Neural-network predictions for known or invented materials.

Pbam PbZrO3(100) on Pbam PbZrO3(001) was studied in ML-r²SCAN+rVV10 (remark: this method failed a lab check), where its work of separation (WoS) equals 1.1 J/m².